# A fitted model's guesses for possibly hypothetical materials (not calculations)

Calculations on MnHfSe3 (P21/m) (at 300 K) with ML-r²SCAN+rVV10 yield an isochoric heat capacity of 1.7 MJ/(m³ K).